Estimated by a model fitted to DFT

ML-estimated r2SCAN+rVV10 gives YNi$_2$(110) on a hexagonal Co(0001) substrate an ideal work of separation of 3.75 J/m^2.

ML-estimated r2SCAN+rVV10 gives TaO$_2$(110) on a Ni$_2$Si(100) substrate an ideal work of separation of 1.87 J/m^2.

ML-estimated r2SCAN+rVV10 gives MoB$_2$(01$\bar{1}$2) on a MoP(0001) substrate an ideal work of separation of 4.74 J/m^2.

ML-estimated r2SCAN+rVV10 gives ZrTe(10$\bar{1}$0) on a WO$_3$(001) substrate (remark: this method failed a lab check: work of separation) an ideal work of separation of 0.71 J/m^2.

ML-estimated r2SCAN+rVV10 predicts that SrCO$_3$(101) on a cubic C(110) substrate has an ideal work of separation of 0.65 J/m^2.

ML-estimated r2SCAN+rVV10 gives ScAs(100) on a Ba$_3$V$_2$O$_8$(01$\bar{1}$2) substrate (remark: this method failed a lab check: work of separation) an ideal work of separation of 0.85 J/m^2.

ML-estimated r2SCAN+rVV10 gives HfN(100) on a HoHg(111) substrate an ideal work of separation of 2.08 J/m^2.

ML-estimated r2SCAN+rVV10 predicts that Ti$_3$O(0001) on a ZrMo$_2$(111) substrate has an ideal work of separation of 5.71 J/m^2.

ML-estimated r2SCAN+rVV10 gives PaN(100) on a Pt$_2$Si(101) substrate an ideal work of separation of 3.1 J/m^2.

ML-estimated r2SCAN+rVV10 gives Mg(10$\bar{1}$0) on an InSe(0001) (P6$_3$/mmc) substrate (remark: this method failed a lab check: work of separation) an ideal work of separation of 0.39 J/m^2.

ML-estimated r2SCAN+rVV10 gives Lu(10$\bar{1}$1) on a GaSb(110) substrate (remark: this method failed a lab check: work of separation) an ideal work of separation of 2.29 J/m^2.

ML-estimated r2SCAN+rVV10 gives Cu$_3$Al(021) on an Ag$_3$Sn(100) substrate an ideal work of separation of 2.22 J/m^2.

ML-estimated r2SCAN+rVV10 predicts that Fm-3m Pt(110) on P4/mmm MnAl(201) has an ideal work of separation of 5.5 J/m^2.

ML-estimated r2SCAN+rVV10 predicts that Fm-3m Co(100) on Fm-3m Al(100) has an ideal work of separation of 4.28 J/m^2.

ML-estimated r2SCAN+rVV10 gives CuS(0001) on a NbP(101) substrate an ideal work of separation of 2.4 J/m^2.

ML-estimated r2SCAN+rVV10 predicts that KTaO$_3$(110) on a Ca$_3$WO$_6$(010) substrate has an ideal work of separation of 2.28 J/m^2.

ML-estimated r2SCAN+rVV10 gives Cu$_2$ZnSiTe$_4$(001) on a BaSnO$_3$(100) substrate an ideal work of separation of 0.95 J/m^2.

ML-estimated r2SCAN+rVV10 predicts that Ti$_3$SiC$_2$(0001) on a PbTe(100) substrate (remark: this method failed a lab check: work of separation) has an ideal work of separation of 2.56 J/m^2.

ML-estimated r2SCAN+rVV10 gives a film of Al(001) on Ca-terminated orthorhombic perovskite-structured CaZrO$_3$(010) (remark: this method failed a lab check: a work of adhesion's change between two substrates) an ideal work of separation of 1.23 J/m^2.

ML-estimated r2SCAN+rVV10 predicts that Pnma NiSi(001) on P-6m2 TaN(11-20) has an ideal work of separation of 3.93 J/m^2.

ML-estimated r2SCAN+rVV10 predicts that Ti$_5$Si$_3$(10$\bar{1}$1) on a Hf$_3$Al$_3$C$_5$(0001) substrate has an ideal work of separation of 2.97 J/m^2.

ML-estimated r2SCAN+rVV10 gives P-3m1 MgCl2(0001) on P-3m1 Ge2As2Te5(0001) an ideal work of separation of 0.19 J/m^2.

ML-estimated r2SCAN+rVV10 gives Sb$_2$Te(0001) on a LaBO$_3$(011) substrate (remark: this method failed a lab check: work of separation) an ideal work of separation of 0.29 J/m^2.

ML-estimated r2SCAN+rVV10 predicts that Pm-3n V3Si(111) on P4/nmm BaHI(001) (remark: this method failed a lab check: work of separation) has an ideal work of separation of 0.59 J/m^2.